Estimates for ideal, clean interfaces

{"compound": "cubic ZrB₁₂(100) deposited on tetragonal CoPt(001)", "method": "ML-r²SCAN+rVV10", "work of separation [J/m²]": 4.98}
{"compound": "tetragonal NiF₂(100) deposited on orthorhombic GeS(100)", "method": "ML-r²SCAN+rVV10", "work of separation [J/m²]": 0.34}
{"compound": "tetragonal CuGaSe₂(110) deposited on cubic Ge(100)", "method": "ML-r²SCAN+rVV10", "work of separation [J/m²]": 0.77}
{"compound": "tetragonal ZrSiSe(001) deposited on tetragonal Zr₂Ni(101)", "method": "ML-r²SCAN+rVV10", "work of separation [J/m²]": 1.81}
{"compound": "rhombohedral Al₂O₃(0001) deposited on tetragonal Sr₄P₂O(101)", "method": "ML-r²SCAN+rVV10", "work of separation [J/m²]": 2.13}
{"compound": "tetragonal LaOF(100) deposited on triclinic Te₃SeO₈(001)", "method": "ML-r²SCAN+rVV10", "work of separation [J/m²]": 0.5}
{"compound": "Au(001) on top of cubic perovskite-structured SrMoO₃(110)", "method": "ML-r²SCAN+rVV10", "remark": "this method has passed no lab check, and failed one on pairs that react", "work of separation [J/m²]": 1.42}
{"compound": "C2/m CoGe(001) on P4/nmm LaSF(101)", "method": "ML-r²SCAN+rVV10", "remark": "this method failed a lab check: work of separation", "work of separation [J/m²]": 1.64}
{"compound": "fcc Al(100) deposited on CsCl-type LiTl(111)", "method": "ML-r²SCAN+rVV10", "work of separation [J/m²]": 1.24}
{"compound": "P63/mmc Ti(10-11) on P-6m2 LiPd(10-10)", "method": "ML-r²SCAN+rVV10", "work of separation [J/m²]": 4.06}
{"compound": "L12 CuAu₃(100) deposited on rock-salt LaBi(100)", "method": "ML-r²SCAN+rVV10", "work of separation [J/m²]": 1.82}
{"compound": "Pm-3m YPd3(100) on R-3m Ti5Al2C3(0001)", "method": "ML-r²SCAN+rVV10", "work of separation [J/m²]": 4.59}
{"compound": "orthorhombic TlI(001) deposited on orthorhombic Ca₃AsN(100)", "method": "ML-r²SCAN+rVV10", "work of separation [J/m²]": 1.03}
{"compound": "Pm-3m ScRh3(110) on R3m NiS(02-21)", "method": "ML-r²SCAN+rVV10", "work of separation [J/m²]": 3.09}
{"compound": "cubic LaMg(110) deposited on fcc Au(110)", "method": "ML-r²SCAN+rVV10", "work of separation [J/m²]": 3.2}
{"compound": "tetragonal TiH₂(101) deposited on cubic Laves phase PrPt₂(100)", "method": "ML-r²SCAN+rVV10", "work of separation [J/m²]": 2.46}
{"compound": "tetragonal Ti₅Si₄(001) deposited on cubic Li₂AgSb(110)", "method": "ML-r²SCAN+rVV10", "remark": "this method failed a lab check: work of separation", "work of separation [J/m²]": 1.78}
{"compound": "trigonal MgBr₂(0001) deposited on orthorhombic La₃TaO₇(110)", "method": "ML-r²SCAN+rVV10", "work of separation [J/m²]": 0.29}
{"compound": "Ia-3 AgSbF6(100) on Pnnm RuSb2(101)", "method": "ML-r²SCAN+rVV10", "work of separation [J/m²]": 1}
{"compound": "cubic Mo₃Ga(111) deposited on cubic BAs(111)B", "method": "ML-r²SCAN+rVV10", "remark": "this method failed a lab check: work of separation", "work of separation [J/m²]": 3.69}
{"compound": "β-Mo₂N(101) deposited on cubic TbHg(110)", "method": "ML-r²SCAN+rVV10", "work of separation [J/m²]": 3.36}
{"compound": "tetragonal TaO₂(100) deposited on cubic CoSi₂(111)", "method": "ML-r²SCAN+rVV10", "work of separation [J/m²]": 1.37}
{"compound": "P-62m Pd2Si(0001) on Pmc21 InGaN2(010) [wurtzite (10-10)]", "method": "ML-r²SCAN+rVV10", "remark": "this method failed a lab check: work of separation", "work of separation [J/m²]": 2.71}
{"compound": "orthorhombic antiperovskite Sr₃SiO(100) deposited on monoclinic ScTaO₄(110)", "method": "ML-r²SCAN+rVV10", "work of separation [J/m²]": 1.42}